Estimated by a model fitted to DFT

R-3m KNdTe2(10-14) on P-43m Cu3TaSe4(110); ML-r²SCAN+rVV10; work of separation 0.65 J/m²
La (111) on top of Ti-terminated Ti3AlC2 (0001); ML-r²SCAN+rVV10 (remark: this method has passed no lab check, and failed one on pairs that react); work of separation 2.64 J/m²
Sc (0001) on top of Ti-terminated Ti2GaC (0001); ML-r²SCAN+rVV10 (remark: this method has passed no lab check, and failed one on pairs that react); work of separation 3.24 J/m²
BaPd (010) [Cmcm] deposited on TaO2 (110) [P4_2/mnm]; ML-r²SCAN+rVV10; work of separation 1.28 J/m²